Estimates, from a fitted model

Columns: ML-estimated average atomic volume [Å³]; ML-estimated heat of formation [eV/atom]
Cs3USi5S5N5O2 | 21 -1.59
ThLa$_3$Br$_3$ | 32 -1.43
Cs$_{2}$La$_{3}$Np$_{4}$Ge$_{3}$Se$_{15}$ | 28 -1.54
PuIn2 | 25 -0.49
Ni$_{4}$Ge$_{7}$Np$_{3}$ | 16.9 -0.53
CoSbTh | 23 -0.81
neptunium bismuth sulfide (NpBi$_{4}$S$_{12}$) | 25 -0.47
UPC$_{4}$N$_{2}$O$_{6}$ | 17.8 -1.37
potassium uranium platinum oxide (K$_{2}$UPt$_{3}$O$_{6}$) | 15.6 -1.73
UAl5Ni2W | 15.6 -0.41
barium thorium thallium selenide (Ba$_{2}$ThTl$_{2}$Se$_{5}$) | 33 -1.64
Cs$_{2}$ThSb$_{3}$Se$_{9}$ | 33 -0.85
uranium silver tungsten oxide (U$_{3}$Ag$_{6}$W$_{5}$O$_{27}$) | 13.9 -2.07
PuRh2Si2 | 16.2 -1.00
K2MgNp2SiO9 | 14.7 -3.09
monoclinic Li$_{4}$U$_{5}$O$_{16}$F$_{2}$ [#14] | 13.3 -3.18